{"formula": "glassy Ge0.74Al0.26O1.407N0.309", "xc": "an ML model of a learned potential", "density [g/cm³]": 3.5}
{"formula": "amorphous Si35Ga20S45", "xc": "an ML model of a learned potential", "density [g/cm³]": 2.8}
{"formula": "glassy Si44As24Te32", "xc": "an ML model of a learned potential", "density [g/cm³]": 4.2}
{"formula": "glassy Y0.42Si0.38La0.2O1.426N0.176", "xc": "an ML model of a learned potential", "density [g/cm³]": 4.6}
{"formula": "amorphous Si–Ti–O–N (33 at.% Si, 1 at.% Ti, 62 at.% O and 4 at.% N)", "xc": "an ML model of a learned potential", "density [g/cm³]": 2.2}
{"formula": "glassy Si5As22Te66Se7", "xc": "an ML model of a learned potential", "density [g/cm³]": 5.3}
{"formula": "glassy Si0.6Mg0.34Ti0.06O1.187N0.315", "xc": "an ML model of a learned potential", "density [g/cm³]": 2.7}
{"formula": "glassy Ga8Ge11Se81", "xc": "an ML model of a learned potential", "density [g/cm³]": 4.1}